Estimates from a network trained on simulations.

ML-r²SCAN with HSE06 band edges gives the GaN(10-10)/ScRh3 interface (remark: this method failed a lab check) an n-type Schottky barrier of 1.1 eV.

ML-r2SCAN gives Mo2Rh5Ge2 (Pmm2) an E_form of -0.3 eV per atom.

ML-r2SCAN gives KTi(CO3)(PO4) (P21) a B_0 of 46 GPa.

ML-r²SCAN+rVV10 with HSE06 band edges predicts that the KLuS2(0001)/KAlF4(001) heterojunction, coincidence cell 2 has a VBO (KLuS2 − KAlF4) of 4.9 eV.

ML-r2SCAN gives La4ZnAs7 (I-4m2) an electron-phonon resistivity at 300 K of 33 uOhm cm.

an ML model of the study of a defect (r²SCAN, against HSE06's band edges, with one trapped carrier's self-interaction removed) predicts that the point defect Vac_Na in CsNaLiGaO3 (Cc) (remark: further charges may be stable) has an E_form (mid-gap Fermi level, growth conditions favoring the defect) of 0.4 eV.

ML-r²SCAN+rVV10 gives V2SiTe4 (P2/m) an unscreened plasma frequency of 1.0 eV.

ML-r²SCAN+rVV10 gives the (11-23) facet of TlDyS2 (R-3m) (remark: 4f levels left out) an ionization energy of 4.9 eV.